Rough figures, taken from calculations and perturbed at random

compound	symmetry	system	theory	remark	result
BN	P63/mmc	K migration by the interstitial mechanism, hexagonal, charge +1	approximate HSE06	-	rate-limiting migration barrier (within the (0 0 1) plane) 0.23 eV
ZnO	P63mc	N migration by the interstitial mechanism, wurtzite, charge +1, unpaired electrons: 2	approximate r2SCAN	-	migration barrier (in all three dimensions) 2.38 eV
AlAs	-	+2 state of Te(As) diffusing via V(As), zinc-blende	approximate r2SCAN	The guest and the vacancy have formal charges of one sign, so they may repel, and be kept together only by the definition	diffusion barrier (in all three dimensions) 2.65 eV
HfZrO4	Pc	Co migration by the interstitial mechanism, ordered ferroelectric, charge +3	approximate r2SCAN	At the highest saddle the closed shell isn't the lowest electronic state; If the spin changes on the way, to 2 unpaired electrons, the barrier in r2SCAN in the smaller cell could be as low as 3.18 eV; If the spin changes on the way, to 4 unpaired electrons, the barrier in r2SCAN could be as low as 2.86 eV; If the spin changes on the way, to 4 unpaired electrons, the barrier in HSE06 could be as low as 2.88 eV	migration barrier (along [1 0 0]) 2.94 eV
CdTe	F-43m	In hopping via vacancies, zinc-blende, on Cd's site, paired with a vacancy of Cd, charge -1	approximate HSE06	-	energy barrier for diffusion (excluding formation) (in all three dimensions) 1.32 eV
wurtzite BeO	-	Ru_i in the +2 charge state	approximate r2SCAN	-	migration enthalpy (in all three dimensions) 3.51 eV
AlN	P63mc	Ca_Al–V_Al pair [-4], wurtzite	approximate r2SCAN	The guest and the vacancy have formal charges of one sign, so they may repel, and be kept together only by the definition	migration barrier (within the (0 0 1) plane) 2.86 eV
Nb	Im-3m	Zn migration by the vacancy mechanism, bcc, on Nb's site, paired with a vacancy of Nb	approximate r2SCAN	-	migration barrier (in all three dimensions) 0.72 eV
MgO	-	interstitial H atoms [+1], rock-salt	approximate r2SCAN	-	migration enthalpy (in all three dimensions) 0.49 eV
germanium	-	Na interstitial with charge +1	approximate r2SCAN	-	migration barrier (in all three dimensions) 0.66 eV
CaF2	Fm-3m	Pd interstitial, q = +2, fluorite-type, unpaired electrons: 2	approximate HSE06	r2SCAN's barrier changed by -0.37 eV from the smaller supercell to the larger, so it may not be converged in the cell's size	migration barrier (in all three dimensions) 2.8 eV
hafnon, HfSiO4	-	In in interstitial configuration with charge +1	approximate r2SCAN	-	hopping barrier for long-range diffusion (along [0 0 1]) 0.23 eV
MoS2	P63/mmc	H migration by the interstitial mechanism, bulk 2H, charge -1	approximate r2SCAN	-	energy barrier for diffusion (excluding formation) (within the (0 0 1) plane) 0.71 eV
Ga2O3	C2/m	interstitial manganese diffusion, β-phase, charge +3, unpaired electrons: 4	approximate r2SCAN	-	hopping barrier for long-range diffusion (along [0 1 0]) 1.06 eV
3C-SiC	-	+3 state of Al in interstitial configuration	approximate r2SCAN	-	long-range migration barrier (in all three dimensions) 3.31 eV
WSe2	P63/mmc	Co interstitial carrying total charge +1, bulk 2H, unpaired electrons: 2	approximate HSE06	-	migration barrier (within the (0 0 1) plane) 0.67 eV